ML-DFT-r2SCAN predicts that Ta3TiGaCo4 (R-3m) has an A^U of 0.156. ML-DFT-r2SCAN predicts that Sr2Au2Al3 (C2/m) has an A^U of 1.05. ML-DFT-r2SCAN predicts that LiBO2 (Fd-3m) has an A^U of 0.130. ML-DFT-r2SCAN gives Ca4Cu3C2S2N5 (C2/c) an A^U of 0.80. ML-DFT-r2SCAN predicts that Mo3Cu3N (P3m1) has an A^U of 0.124. ML-DFT-r2SCAN gives Li3CaYSiN4 (C2/m) an A^U of 0.234. ML-r²SCAN+rVV10 predicts that Tl2HfSeS2 (P21/m) has an A^U of 1.34. ML-DFT-r2SCAN predicts that Y6MnAl5 (Cmmm) has an A^U of 3.3. ML-DFT-r2SCAN predicts that Ag12P7 (P-6) has an A^U of 0.48. ML-DFT-r2SCAN predicts that Sc2SiS (R-3m) has an A^U of 0.96. ML-DFT-r2SCAN gives AlGa8 (I4/mmm) an A^U of 1.47. ML-DFT-r2SCAN gives K3GeF7 (P4/mbm) an A^U of 0.56.